To the reader: each result here is what a machine-learned model estimates the named functional would give, not a calculation or measurement. Some random noise has been added.

In the case of Re(0001) on MgWO4(-111) (wolframite structure) with S at 1/3 monolayer coverage where the two meet (remark: not checked against measurements), the relaxed work of separation (cost per unit area of detaching the film, with the impurity on the more favourable face) from ML-estimated DFT-r2SCAN is 0.22 J/m².
Within ML-estimated DFT-r2SCAN, the dopant segregation energy (positive if the dopant prefers the semiconductor interior to every interface site) for the C_i defect where Ag meets Ge(111) (remark: an idealized interface) comes to about -0.92 eV.
Estimated segregation energy (best interface site versus semiconductor bulk, negative values favour pile-up) for the Zn-on-Si substitution at the boundary between Si(110) and a film of Hf5Ge3 (remark: an idealized interface) (ML-estimated DFT-r2SCAN): -2.2 eV.
For the association energy (neutral pair from neutral constituents, energy released on pairing) for a Ni–vacancy defect pair (Ni_{In}–V_{P}) in zinc-blende InP (F4̄3m), the ML-estimated DFT-HSE06 value is about 0.9 eV.
